Estimated by a model fitted to DFT

* monoclinic HfO2 [P21/c], Sr substituting for Hf with the Be-on-Hf substitution as its nearest neighbour: ML-estimated HSE06 E_B (neutral) 2.13 eV
* quartz (SiO2) [P3221], nitrogen on the oxygen site beside beryllium on the silicon site: ML-HSE06 fixed-charge binding energy for Be_Si(+1) + N_O(+1) → Be_Si–N_O(+2) 4.27 eV
* zinc-blende CdTe, Mo_Cd-O_i pair: ML-HSE06 fixed-charge binding energy for Mo_Cd(0) + O_i(0) → Mo_Cd–O_i(0) 0.22 eV
* 2H-AlN, substitutional Mn on the Al sublattice paired with a Sc_Al substitution: ML-predicted HSE06 binding energy (attraction positive) for Mn_Al(0) + Sc_Al(0) → Mn_Al–Sc_Al(0) 0.12 eV
* wurtzite GaN, arsenic substituting for nitrogen paired with hafnium at a gallium site: ML-predicted HSE06 stabilization energy of the pair in As_N(+1) + Hf_Ga(+1) → As_N–Hf_Ga(+2) -0.53 eV
* monoclinic ZrO2 [P21/c], Mo_Zr-Na_i pair: ML-HSE06 energy lowering upon pairing, Mo_Zr(+2) + Na_i(+1) → Mo_Zr–Na_i(+3) -0.16 eV
* 2H-MoS2 [P63/mmc], Sc substituting for Mo paired with interstitial H: ML-estimated HSE06 stabilization energy of the pair in Sc_Mo(-2) + H_i(+1) → Sc_Mo–H_i(-1) 1.26 eV
* 4H-SiC [P63mc], vacancy of C next to interstitial Cu: ML-HSE06 binding energy of the +1 complex 2.08 eV
* wurtzite ZnO, substitutional Sb on the Zn site adjacent to Re on the Zn sublattice: ML-HSE06 binding energy (positive if they attract) (Re_Zn(+2) + Sb_Zn(+2) → Re_Zn–Sb_Zn(+4)) -1.4 eV
* zinc-blende GaAs, complex of Lu in place of one Ga atom and Re replacing a Ga atom: ML-HSE06 charge-neutral pair binding energy 0.14 eV
* sphalerite (ZnS), 1NN complex of an empty S lattice site with a single N atom replacing S: surrogate HSE06 fixed-charge binding energy for N_S(-1) + v_S(+2) → N_S–v_S(+1) 0.98 eV
* cubic InP [F-43m], B_In-Ga_In complex: ML-predicted HSE06 binding energy for B_In(0) + Ga_In(0) → B_In–Ga_In(0) -0.08 eV